Rough figures, taken from calculations and perturbed at random

approximate HSE06 run on polar orthorhombic HfO2, vacancy of Hf next to interstitial H (remark: the host may rearrange around v_Hf–H_i(+1); the host may rearrange around v_Hf–H_i(0)) finished: location of ε(+1/0) above the valence band edge = 0.78 eV